Output of a DFT surrogate (not calculations).

Calculations on Cr8O (P42/mnm) with ML-r²SCAN+rVV10 yield a density of states at the Fermi level of 0.431 per eV per atom. Calculations on Co₄Se₃S₃O₂₄ (Pbcn) with ML-r²SCAN+U yield a magnetic moment of 0.001 Bohr magnetons per atom. With ML-r²SCAN+U, we obtain for LuSc₂CrO₆ (R3) a predicted smallest valence-to-conduction band separation at the same k-point of 3.57 eV. With ML-r²SCAN, we obtain for PrNi₂Ge₂ (I4/mmm) an average sound velocity of 2.93 km s⁻¹.